Estimated by a model fitted to DFT

P6422 TaSi2(0001) on Pm-3m ZrRu(111)
functional: ML-predicted r²SCAN+rVV10
work of separation: 4.85 J/m²

MoC (10−11) with an Al (001) overlayer
functional: ML-predicted r²SCAN+rVV10
remark: this method has passed no lab check, and failed one on pairs that react
work of separation: 3.36 J/m²

film of MgRh₂O₄ (100) (Fd-3m) on CuRhO₂ (01-12) (R-3m)
functional: ML-predicted r²SCAN+rVV10
work of separation: 2.16 J/m²

film of NbN (10-11) (P-6m2) on Cu₂SnTe₃ (121) (Imm2)
functional: ML-predicted r²SCAN+rVV10
work of separation: 2.3 J/m²

Fd-3m ScNi2(110) on Pnma Ni2Ge(101)
functional: ML-predicted r²SCAN+rVV10
work of separation: 3.76 J/m²

film of TiB₂ (0001) (P6/mmm) on SmRh (100) (Pm-3m)
functional: ML-predicted r²SCAN+rVV10
work of separation: 5.06 J/m²

film of Fe₂B (001) (I4/mcm) on Cu₂ZnSnSe₄ (100) (I-4)
functional: ML-predicted r²SCAN+rVV10
remark: this method failed a lab check: work of separation
work of separation: 2.14 J/m²

film of HfO₂ (001) (P4₂/nmc) on HfGeO₄ (001) (I4₁/a)
functional: ML-predicted r²SCAN+rVV10
work of separation: 2.27 J/m²

film of Zn₂SnO₄ (001) (Imma) [spinel (100)] on InN (11-20) (P6₃mc)
functional: ML-predicted r²SCAN+rVV10
work of separation: 1.93 J/m²

I-4 BPO4(100) on I41/a SrAu2O4(112)
functional: ML-predicted r²SCAN+rVV10
work of separation: 1.62 J/m²

Cmcm ScGe(111) on P-3m1 Tm2O2S(0001)
functional: ML-predicted r²SCAN+rVV10
remark: this method failed a lab check: work of separation
work of separation: 1.52 J/m²

ZrSiO₄ (101) with a Pt₃Sn (111) overlayer
functional: ML-predicted r²SCAN+rVV10
remark: this method failed a lab check: a work of adhesion's change between two substrates
work of separation: 1.3 J/m²

Co(0001) on Mo-ended Mo2B(001) (CuAl2 structure)
functional: ML-predicted r²SCAN+rVV10
remark: this method has passed no lab check, and failed one on pairs that react
work of separation: 4.96 J/m²

film of Mn₂Au (001) (I4/mmm) on La₂GeI₂ (0001) (R-3m)
functional: ML-predicted r²SCAN+rVV10
remark: this method failed a lab check: work of separation
work of separation: 0.42 J/m²

film of Na₃OCl (100) (Pm-3m) on CsBr (110) (Pm-3m)
functional: ML-predicted r²SCAN+rVV10
work of separation: 0.38 J/m²

HfSi₂ (111) with a K (110) overlayer
functional: ML-predicted r²SCAN+rVV10
remark: this method has passed no lab check, and failed one on pairs that react
work of separation: 1.11 J/m²